Estimated by a model fitted to DFT

compound	method	remark	work of separation [J/m^2]
YN(100) on a Ca4P2O(001) substrate	surrogate r2SCAN+rVV10	-	0.7
film of Cd(0001) on Ta-terminated CuAl2-type Ta2B(001)	surrogate r2SCAN+rVV10	this method has passed no lab check, and failed one on pairs that react	2.6